Fm-3m LiF(100) on F-43m AlAs(111)A, fit 3 was studied in ML-r2SCAN+rVV10 (remark: this method failed a lab check), where its ideal work of separation (W_sep) equals 0.6 J m⁻². P63/mmc V2AlC(0001) on I4/mmm Sr2TiO4(001) was studied in ML-r2SCAN+rVV10 (remark: this method failed a lab check), where its ideal work of separation (W_sep) equals 1.6 J m⁻². cubic zinc sulfide (110) on a Na2PdS2 (013) (Immm) substrate, lattice match 3 was studied in ML-r2SCAN+rVV10 (remark: this method failed a lab check), where its ideal work of separation (W_sep) equals 0.5 J m⁻². Within ML-r2SCAN+rVV10, cubic LaMg (100) on a cubic SnF3 (110) substrate (remark: this method failed a lab check) is found to have an ideal work of separation (W_sep) of 4.1 J m⁻². Within ML-r2SCAN+rVV10, trigonal magnesium iodide (0001) on an α-V2C (110) substrate (remark: this method failed a lab check) is found to have an ideal work of separation (W_sep) of 0.8 J m⁻². Within ML-r2SCAN+rVV10, Fm-3m Ca(110) on Pcca BiGaO3(001) (remark: this method failed a lab check) is found to have an ideal work of separation (W_sep) of 2.8 J m⁻². Within ML-r2SCAN+rVV10, cuprite cuprous oxide (111) on a rhombohedral gallium borate (10-14) substrate (remark: this method failed a lab check) is found to have an ideal work of separation (W_sep) of 1.1 J m⁻². I41/amd TiO2(112) on P-3m1 CaMg2As2(10-11), fit 2 was studied in ML-r2SCAN+rVV10 (remark: this method failed a lab check), where its ideal work of separation (W_sep) equals 0.7 J m⁻².